CaMn2O4 [P-6], (20-21) surface, from the bulk band edges by ML-r2SCAN+U → E_vac − E_VBM 5.2 eV
Pr2TeO6 [P321], Nd replacing Pr, under the most favorable growth conditions for the defect by ML-r2SCAN with HSE06 band edges (remark: further charges may be stable) → formation energy (E_F = E_g/2) -0.1 eV
Hf [P63/mmc], dilute Fe solute by ML-r²SCAN → solution energy referenced to the solute's elemental chemical potential 1.1 eV
GdZnAsO [P4/nmm] by ML-r2SCANh (remark: without LO-TO splitting) → ω_max(Γ) 483 cm⁻¹
Ni3GaB2 [C2/m] by ML-GGA-PBEsol → compression modulus 217 GPa
Mo3C2 [Pnnm], (101) surface by ML-r²SCAN → vacuum work function 4.2 eV
ZnS(001) with a Nb3Au2 overlayer by ML-r2SCAN with HSE06 band edges (remark: this method failed a lab check) → n-type barrier height 1.2 eV
KBiW2O8 [P-3m1] by ML-r²SCAN → effective mass (holes) 2.4 m_0